non-crystalline Ge₅₆Se₃₀Ta₁₄ was studied in ML-r²SCAN (remark: a learned potential made the glass), where its ε(0) equals 21.7.
Ca₄Nb₅TlCo₂O₂₀ in P1̄ was studied in ML-r²SCAN+U, where its G equals 38.1 GPa.
Within ML-r²SCAN, CaAuAl₃ in Cmcm is found to have a bulk modulus K of 78 GPa.
PtSiO₄ in P2₁/c was studied in ML-r²SCAN, where its static k value equals 11.9.
Within ML-r²SCAN+rVV10, non-crystalline HfO₂-doped GeO₂ (19 mol% HfO₂) (remark: a learned potential made the glass) is found to have an energy of formation ΔEf of -2.07 eV atom⁻¹.
Within ML-r²SCAN+U, Ni4TiHfO8 in F-43m (remark: without LO-TO splitting) is found to have a top zone-centre optical mode of 772 cm^-1.
A (011̄1) slab of Ga₇SnSe₄ in P3̄m1 was studied in ML-r²SCAN+rVV10, where its surface energy γ equals 0.46 J/m².
bilayer TaNi₂Te₂ was studied in ML-r²SCAN+rVV10 (remark: this method failed a lab check), where its work of separation equals 0.371 J/m².
non-crystalline Y₂O₃-SiO₂ (molar ratio 57.5:42.5) was studied in ML-r²SCAN (remark: a learned potential made the glass), where its ε(0) equals 14.6.
Mg (0001) on a bixbyite-structured Y₂O₃ (110) substrate was studied in ML-r²SCAN+rVV10 (remark: this method failed a lab check), where its work of separation equals 0.89 J/m².
Within ML-r²SCAN+U, a (001) slab of Mn₂ZnPt₂O₇ in P1̄ is found to have a surface energy γ of 0.99 J/m².
TiV₂AlSe₂ in P6₃/mmc was studied in ML-r²SCAN, where its bulk resistivity at room temperature equals 101 μΩ-cm.
YOF (0001)/tetragonal BaTiO₃ (100) was studied in ML-r²SCAN+rVV10 with HSE06 band edges, where its ΔEv (YOF relative to BaTiO₃) equals -0.36 eV.
Within ML-r²SCAN+rVV10, the Cd (101̄0)–ML Sb₂Te₃ interface is found to have an ideal work of separation (unrelaxed) of 0.45 J/m².
ZrVO4F in P4/n was studied in ML-r²SCAN+rVV10, where its G equals 54 GPa.
The (20-23) surface of Ra9Ga3W6N25 in P63/m was studied in ML-r²SCAN+rVV10, where its surface energy γ equals 0.92 J/m².